# Surrogate-model predictions for real and hypothetical materials

At the ML-r2SCAN meta-GGA level, trigonal La6In5Co3SnRh2 (#164) shows a rigidity modulus of 29 GPa.

According to ML-GGA-PBEsol, tetragonal Ba3SrFe2Co6P8 (#123) has a rigidity modulus of 58 GPa.

According to ML-r2SCAN meta-GGA, tetragonal AgAuIn2O4 (#139) has a rigidity modulus of 31 GPa.

At the ML-r2SCAN meta-GGA level, ScCu2Hf4 (P21/m) shows a rigidity modulus of 46 GPa.

According to ML-r2SCAN+rVV10, cubic Mg6Ga3Sb4As4W (#215) has a rigidity modulus of 22 GPa.

According to ML-r2SCAN meta-GGA, SrRh6SiSb3 (P-6m2) has a rigidity modulus of 70 GPa.

According to ML-r2SCAN meta-GGA, AlLa2 (Cmcm) has a rigidity modulus of 21 GPa.

At the ML-r2SCAN meta-GGA level, monoclinic Ca4Co7AlO16 (#6) shows a rigidity modulus of 85 GPa.